Machine-learning estimates for materials that may not exist

Task: estimate the ML-PBE0 result for SrY2O4 [#115].
Answer: low-frequency dielectric constant 17.8

Q: What does ML-r2SCAN+rVV10 with HSE06 band edges give for Pnma BaCl2(001) on I-42d CuGaSe2(110)?
A: The valence band discontinuity ΔEv (positive if higher in BaCl2) is -2.76 eV.